Within ML-r²SCAN+rVV10 with HSE06 band edges, P63mc PbI2(0001) [4H polytype] on I-4 Cu2ZnSnS4(100) is found to have a valence-band offset (PbI2 minus Cu2ZnSnS4) of -0.01 eV. Within ML-r²SCAN+rVV10 with HSE06 band edges, Cmce BaB2Se6(001) on Cmcm Al2TiO5(023) is found to have a valence-band offset (BaB2Se6 minus Al2TiO5) of 2.30 eV. an I-42d CuInSe2(101)/P4_2/mnm SnO2(100) junction was studied in ML-r²SCAN+rVV10 with HSE06 band edges, where its valence-band offset (CuInSe2 minus SnO2) equals 2.87 eV. Within ML-r²SCAN+rVV10 with HSE06 band edges, a R-3m Bi2Te3(0001)/P6_3mc AlN(10-10) junction is found to have a valence-band offset (Bi2Te3 minus AlN) of 1.18 eV. Within ML-r²SCAN+rVV10 with HSE06 band edges, a Fm-3m KF(100)/P4_2/mnm MgF2(100) junction is found to have a valence-band offset (KF minus MgF2) of 1.97 eV. Within ML-r²SCAN+rVV10 with HSE06 band edges, an Ia-3d Y3Al5O12(110)/C2/m Ga2O3(100) junction is found to have a valence-band offset (Y3Al5O12 minus Ga2O3) of 0.33 eV. Within ML-r²SCAN+rVV10 with HSE06 band edges, a R-3m RbSmO2(0001)/I4/m Ga2Te5(101) junction (remark: 4f levels left out) is found to have a valence-band offset (RbSmO2 minus Ga2Te5) of 0.58 eV. an I4/mmm Na4OI2(001)/C222_1 Y3TaO7(010) junction, lattice match 2 was studied in ML-r²SCAN+rVV10 with HSE06 band edges, where its valence-band offset (Na4OI2 minus Y3TaO7) equals 1.25 eV.